Formula & Symmetry & System & Theory & γ$_{surf}$ [J m-2] \\
\hline
tetragonal CoCuRbO$_{2}$ & P$\bar{4}$2$_{1}$m & (110) slab & ML-r2SCAN & 0.47 \\